Learned estimates of DFT results.

[ML-r²SCAN+rVV10] Cs2PbSi (cesium lead silicide) (#120), T = 300 K: isotopically pure κ_ph = 0.281 W/m·K
[ML-r2SCAN] Ca5Zr3Fe3Sn2Au3 (#1), neutral vacancy on the zirconium sublattice, Zr-rich: defect formation enthalpy ΔH_f = 1.84 eV